Machine-learning estimates, not calculations

surrogate HSE06 run on theta-aluminum oxide (C2/m, No. 12), complex formed by a substitutional Cd impurity at the Al site and a substitutional N impurity at the O site (remark: shallow levels aren't counted) finished: (2+/3+) triple donor level above the valence band = 0.1 eV